According to ML-r2SCAN with HSE06 band edges, TiB on GaSb(110) (remark: this method failed a lab check) has an electron barrier of 0.28 eV. According to ML-r2SCAN with HSE06 band edges, a ZrNi contact on AlGaN₂(0001) (remark: this method failed a lab check) has an electron barrier of 1.09 eV. At the ML-r2SCAN with HSE06 band edges level, a MoRh₃ contact on AlP(110) (remark: this method failed a lab check) shows an electron barrier of 0.75 eV. At the ML-r2SCAN with HSE06 band edges level, a TiN contact on Ge(001) (remark: this method failed a lab check) shows an electron barrier of 0.71 eV. According to ML-r2SCAN with HSE06 band edges, a RhGa contact on β-Ga₂O₃(001) (remark: this method failed a lab check) has an electron barrier of 0.91 eV. According to ML-r2SCAN with HSE06 band edges, a NbIr₃ contact on CdTe(001) (remark: this method failed a lab check) has an electron barrier of 0.65 eV. At the ML-r2SCAN with HSE06 band edges level, a Ta₂AlC contact on AlP(001) (remark: this method failed a lab check) shows an electron barrier of 0.41 eV. At the ML-r2SCAN with HSE06 band edges level, an YS contact on AlSb(001) (remark: this method failed a lab check) shows an electron barrier of 1.21 eV. According to ML-r2SCAN with HSE06 band edges, an AuZn contact on Si(110), with interfacial Be (remark: this method failed a lab check) has an electron barrier of 0.73 eV. According to ML-r2SCAN with HSE06 band edges, a HfCo contact on InAs(110) (remark: this method failed a lab check) has an electron barrier of -0.51 eV. According to ML-r2SCAN with HSE06 band edges, YSe on GaSb(001) (remark: this method failed a lab check) has an electron barrier of 0.52 eV. At the ML-r2SCAN with HSE06 band edges level, NiAs2 on GaAs(110) (remark: this method failed a lab check) shows an electron barrier of 0.73 eV. According to ML-r2SCAN with HSE06 band edges, ScH2 on InAlP2(001) (remark: this method failed a lab check) has an electron barrier of 0.84 eV. At the ML-r2SCAN with HSE06 band edges level, a Hf₅Ge₃ contact on GaAs(001) (remark: this method failed a lab check) shows an electron barrier of 0.61 eV. According to ML-r2SCAN with HSE06 band edges, an YRh₅ contact on Si(111) (remark: this method failed a lab check) has an electron barrier of 0.55 eV. According to ML-r2SCAN with HSE06 band edges, a ScCu₂Ga contact on GaN(101̄0) (remark: this method failed a lab check) has an electron barrier of 0.75 eV. According to ML-r2SCAN with HSE06 band edges, a CaAu₅ contact on InGaAs₂(001) (remark: this method failed a lab check) has an electron barrier of -0.22 eV. At the ML-r2SCAN with HSE06 band edges level, MgLa on GaSb(110) (remark: this method failed a lab check) shows an electron barrier of 0.33 eV. At the ML-r2SCAN with HSE06 band edges level, a PtSn₂ contact on O-terminated diamond(001) (remark: this method failed a lab check) shows an electron barrier of 3.13 eV. According to ML-r2SCAN with HSE06 band edges, LaPd3 on GaN(0001) (remark: this method failed a lab check) has an electron barrier of 0.97 eV. According to ML-r2SCAN with HSE06 band edges, CrB2 on Si(111) (remark: this method failed a lab check) has an electron barrier of 0.58 eV. According to ML-r2SCAN with HSE06 band edges, a ScGa₂ contact on Si(111), with interfacial In (remark: this method failed a lab check) has an electron barrier of 0.35 eV. According to ML-r2SCAN with HSE06 band edges, an YZn₃ contact on diamond(111) (remark: this method failed a lab check) has an electron barrier of 4.07 eV. According to ML-r2SCAN with HSE06 band edges, a Ti₂AlC contact on Si(111), with interfacial Te (remark: this method failed a lab check) has an electron barrier of 0.23 eV.